Properties predicted by machine learning (not first-principles results)

| formula | symmetry | theory | intrinsic resistivity at 300 K [μΩ·cm] |
|---|---|---|---|
| orthorhombic Ti$_{5}$Ge$_{2}$Si$_{3}$ | #69 | ML-PBEsol | 32 |